Estimated by a model fitted to DFT

| Compound | Case | Functional | E_bind for (Li(Hf)–Sc(Hf))^2- formed from Li(Hf)^- + Sc(Hf)^- (> 0 is attractive) [eV] |
|---|---|---|---|
| ferroelectric orthorhombic HfO2 | Li atom occupying a Hf lattice site next to a Sc atom occupying a Hf lattice site (LiHf–ScHf) | surrogate hybrid DFT (HSE06) | 0.27 |